Surrogate-model predictions

formula & functional & remark & result \\
\hline
film of cubic NaCl(110) on tetragonal LaSF(101) & ML-predicted r²SCAN+rVV10 & - & work of separation (WoS) 0.69 J/m^2 \\
film of hexagonal CaIn$_2$P$_2$(0001) on orthorhombic BaTiO$_3$(100) & ML-predicted r²SCAN+rVV10 & - & work of separation (WoS) 0.99 J/m^2 \\
film of cubic YZn(111) on trigonal AlPO$_4$(0001) & ML-predicted r²SCAN+rVV10 & this method failed a lab check: work of separation & work of separation (WoS) 2.58 J/m^2 \\
F-43m BP(100) on Fm-3m Cs2PtCl6(100) & ML-predicted r²SCAN+rVV10 & - & work of separation (WoS) 0.19 J/m^2 \\
film of cubic SrMg(100) on cubic LiI(100) & ML-predicted r²SCAN+rVV10 & this method failed a lab check: work of separation & work of separation (WoS) 0.46 J/m^2 \\
film of cubic ScNiBi(110) on orthorhombic Rb$_2$PtS$_2$(001) & ML-predicted r²SCAN+rVV10 & - & work of separation (WoS) 0.36 J/m^2 \\
film of rhombohedral LaCuO$_3$(01-12) on orthorhombic GdScO$_3$(100) & ML-predicted r²SCAN+rVV10 & this method failed a lab check: work of separation & work of separation (WoS) 2.43 J/m^2 \\
film of cubic VTc(100) on tetragonal W$_5$Si$_3$(100) & ML-predicted r²SCAN+rVV10 & - & work of separation (WoS) 3.95 J/m^2 \\
R-3m PtCoO2(01-12) on Imm2 Cu2SnTe3(010) & ML-predicted r²SCAN+rVV10 & - & work of separation (WoS) 1.22 J/m^2 \\
Al-terminated Ti$_3$AlC$_2$(0001) (312 MAX type) with a Cu$_3$Au(111) overlayer & ML-predicted r²SCAN+rVV10 & this method has passed no lab check, and failed one on pairs that react & interfacial cleavage energy 3.09 J/m^2 \\
film of monoclinic NbAs$_2$(10-1) on cubic CdTe(110) & ML-predicted r²SCAN+rVV10 & this method failed a lab check: work of separation & work of separation (WoS) 0.47 J/m^2 \\
Fm-3m Rh(111) on P63/m Ca5P3O12F(0001) & ML-predicted r²SCAN+rVV10 & this method failed a lab check: work of separation & work of separation (WoS) 0.63 J/m^2 \\